Surrogate-model predictions (not simulated directly):

When CsNa₂PO₄ in Pmn2₁ is calculated with ML-r2SCAN meta-GGA, the total magnetic moment per atom is 0.000 μ_B/atom.
When C₅H₄MgN₂O₅ in P2₁ is calculated with ML-r2SCAN+rVV10 and HSE06, the summed IR intensity ΣI_IR is 12004 km/mol.